Estimates for ideal, clean interfaces

surrogate r²SCAN+rVV10 run on magnesium (0001)/lithium gallate (100) interface (remark: this method failed a lab check: a work of adhesion's change between two substrates) finished: reversible work per unit area to separate the interface into two free surfaces = 1.59 J/m²
surrogate r²SCAN+rVV10 run on Fd-3m CoAl2O4(110) on Cmc21 HfGeTe4(010) finished: work per unit area to separate the interface into two free surfaces = 0.6 J/m²
surrogate r²SCAN+rVV10 run on HoRh (100)/Mo3Te4 (10-11) stack finished: work per unit area to separate the interface into two free surfaces = 2.36 J/m²
surrogate r²SCAN+rVV10 run on tin (100)/barium fluoride (110) interface (remark: this method failed a lab check: a work of adhesion's change between two substrates) finished: reversible work per unit area to separate the interface into two free surfaces = 0.33 J/m²
surrogate r²SCAN+rVV10 run on PrMg2 (110)/rubidium iodide (110) stack (remark: this method failed a lab check: work of separation) finished: work per unit area to separate the interface into two free surfaces = 0.46 J/m²
surrogate r²SCAN+rVV10 run on MgAu (111)/TmTl (111) stack finished: work per unit area to separate the interface into two free surfaces = 2.24 J/m²
surrogate r²SCAN+rVV10 run on Ir3Si4 (100)/thallium chloride (110) stack (remark: this method failed a lab check: work of separation) finished: work per unit area to separate the interface into two free surfaces = 0.83 J/m²
surrogate r²SCAN+rVV10 run on cobalt aluminide (110)/strontium orthotitanate (001) stack (remark: this method failed a lab check: work of separation) finished: work per unit area to separate the interface into two free surfaces = 0.9 J/m²
surrogate r²SCAN+rVV10 run on Fm-3m NdSb(100) on C2/m ZnV2O6(001) (remark: this method failed a lab check: work of separation) finished: work per unit area to separate the interface into two free surfaces = 1.15 J/m²
surrogate r²SCAN+rVV10 run on SrPd5 (0001)/aluminum fluoride (0001) stack (remark: this method failed a lab check: work of separation) finished: work per unit area to separate the interface into two free surfaces = 0.84 J/m²
surrogate r²SCAN+rVV10 run on barium peroxide (001)/CuBSe2 (101) stack finished: work per unit area to separate the interface into two free surfaces = 0.52 J/m²
surrogate r²SCAN+rVV10 run on SmRh (100)/hafnium carbide (100) stack finished: work per unit area to separate the interface into two free surfaces = 3.21 J/m²
surrogate r²SCAN+rVV10 run on BaMoO3 (100)/BaCu2O2 (001) stack (remark: this method failed a lab check: work of separation) finished: work per unit area to separate the interface into two free surfaces = 2.53 J/m²
surrogate r²SCAN+rVV10 run on Cr(110) on OsB2(210) (ruthenium diboride structure) (remark: this method has passed no lab check, and failed one on pairs that react) finished: reversible work per unit area to separate the interface into two free surfaces = 4.09 J/m²
surrogate r²SCAN+rVV10 run on ScRh3 (110)/scandium monogermanide (111) stack finished: work per unit area to separate the interface into two free surfaces = 3.83 J/m²
surrogate r²SCAN+rVV10 run on NdGa2 (0001)/t-HfO2 (001) stack (remark: this method failed a lab check: work of separation) finished: work per unit area to separate the interface into two free surfaces = 1.81 J/m²
surrogate r²SCAN+rVV10 run on P4/mmm CuAu(101) on I41/amd Sn(101) finished: work per unit area to separate the interface into two free surfaces = 1.79 J/m²
surrogate r²SCAN+rVV10 run on P63/mmc Zr2InN(0001) on P4/mbm Mo3B2(110) finished: work per unit area to separate the interface into two free surfaces = 5.38 J/m²
surrogate r²SCAN+rVV10 run on tantalum hemicarbide (0001)/osmium (10-10) stack finished: work per unit area to separate the interface into two free surfaces = 6.6 J/m²
surrogate r²SCAN+rVV10 run on tetragonal molybdenum dioxide (001)/hafnium disilicide (010) stack finished: work per unit area to separate the interface into two free surfaces = 2.81 J/m²
surrogate r²SCAN+rVV10 run on iron platinum (100)/TaNi3 (010) stack finished: work per unit area to separate the interface into two free surfaces = 4.61 J/m²
surrogate r²SCAN+rVV10 run on terbium monotelluride (100)/Pd16S7 (110) stack finished: work per unit area to separate the interface into two free surfaces = 2.16 J/m²
surrogate r²SCAN+rVV10 run on Ni2In3 (01-11)/LaZn (110) stack finished: work per unit area to separate the interface into two free surfaces = 2.14 J/m²
surrogate r²SCAN+rVV10 run on chrome carbide (001)/rubidium azide (001) stack (remark: this method failed a lab check: work of separation) finished: work per unit area to separate the interface into two free surfaces = 1.96 J/m²
surrogate r²SCAN+rVV10 run on CaZn2P2 (0001)/magnesium iodide (0001) stack finished: work per unit area to separate the interface into two free surfaces = 0.3 J/m²
surrogate r²SCAN+rVV10 run on hexagonal niobium nitride (10-10)/molybdenum trioxide (100) stack (remark: this method failed a lab check: work of separation) finished: work per unit area to separate the interface into two free surfaces = 0.37 J/m²
surrogate r²SCAN+rVV10 run on V3Ge (110)/zinc selenide (110) stack (remark: this method failed a lab check: work of separation) finished: work per unit area to separate the interface into two free surfaces = 2.61 J/m²
surrogate r²SCAN+rVV10 run on sodium (110)/CsCuO (100) stack (remark: this method failed a lab check: work of separation) finished: work per unit area to separate the interface into two free surfaces = 0.49 J/m²
surrogate r²SCAN+rVV10 run on calcium hydride chloride (001)/tantalum pentoxide (110) stack finished: work per unit area to separate the interface into two free surfaces = 0.38 J/m²
surrogate r²SCAN+rVV10 run on molybdenum diphosphide (010)/indium oxyfluoride (100) stack (remark: this method failed a lab check: work of separation) finished: work per unit area to separate the interface into two free surfaces = 1.39 J/m²
surrogate r²SCAN+rVV10 run on zirconium silicon selenide (001)/ruthenium (10-10) stack finished: work per unit area to separate the interface into two free surfaces = 1.91 J/m²
surrogate r²SCAN+rVV10 run on TiAl(101) on HfSiO4(101) (zircon structure) (remark: this method failed a lab check: a work of adhesion's change between two substrates) finished: reversible work per unit area to separate the interface into two free surfaces = 1.76 J/m²